Approximate values from a learned model for real and hypothetical materials.

We ran ML-r²SCAN+rVV10 on trigonal In<sub>14</sub>Ga<sub>2</sub>Sn<sub>7</sub>GeTe<sub>32</sub> (space group P312, #149) and found that its hole effective mass is 0.88 m0.

When trigonal potassium hexafluorotitanate (K<sub>2</sub>TiF<sub>6</sub>) (space group P-3m1, #164) is calculated with ML-r2SCAN meta-GGA, the hole effective mass is 10.5 m0.

We ran ML-r²SCAN+U on monoclinic BaFe<sub>3</sub>O(AsO<sub>4</sub>)<sub>3</sub> (space group P2<sub>1</sub>/m, #11) and found that its hole effective mass is 5.2 m0.

When rhombohedral Ca<sub>3</sub>CoScO<sub>6</sub> (space group R-3c, #167) is calculated with ML-r²SCAN+U, the hole effective mass is 3.8 m0.

When KMoSeO6 (space group P-31c) is calculated with ML-r2SCAN meta-GGA, the hole effective mass is 5.1 m0.

When BiSbTe3 (space group P21/m) is calculated with ML-r²SCAN+rVV10, the hole effective mass is 0.48 m0.

When cubic La<sub>2</sub>U<sub>2</sub>O<sub>7</sub> (space group Fd-3m, #227) is calculated with ML-r²SCAN+U, the hole effective mass is 5.6 m0.

We ran ML-r2SCAN meta-GGA on PdCr(NH3)4O4 (space group I41/amd) and found that its hole effective mass is 9.6 m0.

When monoclinic C<sub>12</sub>O<sub>8</sub>Cl<sub>2</sub>N<sub>2</sub> (space group P2<sub>1</sub>/c, #14) is calculated with ML-r²SCAN+rVV10, the hole effective mass is 5.3 m0.

When monoclinic CsCrP<sub>2</sub>SeS<sub>6</sub> (space group C2, #5) is calculated with ML-r²SCAN+rVV10, the hole effective mass is 4.2 m0.

We ran ML-r2SCAN meta-GGA on tetragonal CaBeSi<sub>2</sub>S<sub>6</sub> (space group P4/nbm, #125) and found that its hole effective mass is 1.36 m0.

We ran ML-r²SCAN+rVV10 on rhombohedral Ba<sub>3</sub>Ti<sub>2</sub>Se<sub>4</sub>S<sub>2</sub>O<sub>13</sub> (space group R3, #146) and found that its hole effective mass is 3.8 m0.

We ran ML-r2SCAN meta-GGA on SrSn(PO4)2 (space group P-3) and found that its hole effective mass is 2.85 m0.

We ran ML-r2SCAN meta-GGA on trigonal Li<sub>3</sub>PaNb<sub>2</sub>O<sub>9</sub> (space group P-3m1, #164) and found that its hole effective mass is 1.90 m0.

When monoclinic Sr<sub>2</sub>InAlO<sub>5</sub> (space group P2<sub>1</sub>/m, #11) is calculated with ML-r2SCAN meta-GGA, the hole effective mass is 1.75 m0.

When monoclinic Na<sub>2</sub>Bi(CO<sub>3</sub>)(PO<sub>4</sub>) (space group P2<sub>1</sub>/m, #11) is calculated with ML-r2SCAN meta-GGA, the hole effective mass is 3.4 m0.